## BaLaCu2Sb2 (#164)
ML-r²SCAN+rVV10 results
width of the energy range where the principal components of Re ε differ in sign: 0.057 eV

## Mg2LaCoMnO7 (#8)
ML-r²SCAN+U results
widest gap in the phonon density of states: 1 cm⁻¹

## As2S3 (C2/m), F on As's site
ML-r²SCAN+rVV10 with HSE06 band edges results
remark: further charges may be stable
acceptor level (−/0) below Ec: 0.70 eV

## CoMgF4 (#7)
ML-r²SCAN+U results
elastic stiffness constant C66: 50.3 GPa

## LaPt2Al5 (Immm)
ML-r2SCAN meta-GGA results
position of the lowest plasmon resonance: 15.2 eV

## Y8PtP3Te4 (#166)
ML-r²SCAN+rVV10 results
density ρ: 6.00 g/cm³

## ZnSr4Ni5O15 (R-3m)
ML-r²SCAN+U results
elastic stiffness constant C12: 85 GPa

## Si3S4 (#12)
ML-r2SCAN meta-GGA results
elastic stiffness constant C66: 21.9 GPa

## Cmcm ScGe(001) on Cccm SrGa2Te4(010)
ML-r²SCAN+rVV10 with HSE06 band edges results
remark: this method failed a lab check
Schottky barrier Φp: 1.08 eV

## ZnGa2Sn2S2O13 (#2)
ML-r²SCAN+rVV10 shifted to the HSE06 gap results
estimated blueshift of the absorption onset from the bandgap: 0.200 eV

## BaMgGeSe4 (#11)
ML-r²SCAN+rVV10 shifted to the HSE06 gap results
birefringence in the long-wavelength limit: 0.083

## RaGaSbO (#186)
ML-r2SCAN meta-GGA results
square of the maximum thickness-mode electromechanical coupling factor: 1.02 %